Estimated by a model fitted to DFT

Formula  Method  Remark  W_sep [J/m2]
tetragonal Cu2ZnGeS4(110) with a tetragonal Ga2AsP(100) [zincblende (110)] overlayer  ML-estimated r2SCAN+rVV10  -  0.9
bcc K(110) with a C15 HfMo2(100) overlayer  ML-estimated r2SCAN+rVV10  -  1.2
1:2 ordered perovskite Ba3MgNb2O9(11-20) with a CsCl-type LiTl(110) overlayer  ML-estimated r2SCAN+rVV10  this method failed a lab check: work of separation  1
TiSi2(010) (Cmcm) with an orthorhombic Y3Ge5(011) overlayer  ML-estimated r2SCAN+rVV10  -  2.2
hexagonal ZrNi3(0001) with a fcc Al(111) overlayer  ML-estimated r2SCAN+rVV10  -  3.6
cubic SnTe(110) with a fcc Ni(111) overlayer  ML-estimated r2SCAN+rVV10  this method failed a lab check: work of separation  1.7
monoclinic Ba2ZnO3(001) with a tetragonal InGaP2(001) [zincblende (100)] overlayer  ML-estimated r2SCAN+rVV10  -  1
hexagonal Zr(10-11) with a tetragonal Ti3Ge(101) overlayer  ML-estimated r2SCAN+rVV10  -  3.6
thortveitite-type In2Si2O7(110) with a hexagonal Ti2AlC(0001) overlayer  ML-estimated r2SCAN+rVV10  this method failed a lab check: work of separation  3.7
hexagonal Al5C3N(0001) with a rhombohedral Bi3Se4(0001) overlayer  ML-estimated r2SCAN+rVV10  this method failed a lab check: work of separation  0.4
P-6m2 NbN(10-10) on F-43m NbRuSb(100)  ML-estimated r2SCAN+rVV10  this method failed a lab check: work of separation  1.8
orthorhombic CaSc2O4(001) with a cubic NbO(100) overlayer  ML-estimated r2SCAN+rVV10  this method failed a lab check: work of separation  2
tetragonal TiAl3(001) with an orthorhombic Ru5Si3(100) overlayer  ML-estimated r2SCAN+rVV10  -  4.6
cubic SiGe(110) with a rhombohedral RbNdS2(10-11) overlayer  ML-estimated r2SCAN+rVV10  -  0.8
P42/mnm MgH2(110) on Fm-3m K2O(111)  ML-estimated r2SCAN+rVV10  -  0.3
tetragonal MoSi2(101) with an orthorhombic Cu3Sn(001) overlayer  ML-estimated r2SCAN+rVV10  -  2.6